Approximate values from a learned model for known or invented materials (not calculations).

a (114)-oriented ordered Hf0.5Ti0.5Ni surface [P4/mmm] was studied in ML-r2SCAN meta-GGA, where its work function Φ equals 3.8 eV. Within ML-r2SCAN meta-GGA, Ag6OsF12 [R-3] (remark: without LO-TO splitting) is found to have a highest phonon wavenumber at q = 0 (without LO–TO splitting) of 585 cm-1.